LaSc2N3 (I4/mmm) by ML-r2SCAN+rVV10 → resistivity times mean free path along best axis 270 ×10⁻¹⁶ Ω m²